KBa2IO6 (Fm-3m) was studied in ML-r2SCAN+U and HSE06, where its electronic part of the relative permittivity (εel) equals 3.23.
The (001) surface of Fe2CoNi5 (Pbam) was studied in ML-r2SCAN, where its work function φ equals 4.61 eV.